Rough figures, taken from calculations and perturbed at random

Compound  Symmetry  Case  Method  Remark  Result
HfO2  P21/c  La on interstitial sites [+3], monoclinic  approximate HSE06  In r2SCAN a form with the displaced host atom further from the guest, or the host further rearranged, lies up to 0.1 eV below the lowest compact form  migration barrier (along [1 1 0]) 2.59 eV
4H-SiC  -  B in place of one Si atom  approximate HSE06  -  ε(0/-1) − E_V 0.25 eV
wurtzite GaN  -  Sc_Ga-Zn_Ga pair  approximate HSE06  -  binding energy with the Fermi level at the conduction band's bottom 0.04 eV
2H-AlN  -  vacancy of Al next to a vacancy of N  approximate HSE06  v_Al can rearrange into a lower defect  charge-conserving binding energy for v_Al(0) + v_N(+1) → v_Al–v_N(+1) 2.85 eV